# A fitted model's guesses for materials that may not exist

We ran ML-r2SCAN+rVV10 on MgTaO2 in P6_3/mmc and found that its mean atomic volume is 10 Å³ per atom. We ran ML-r2SCAN on Ag2Ca2Mg15 in R-3m and found that its mean atomic volume is 24 Å³ per atom.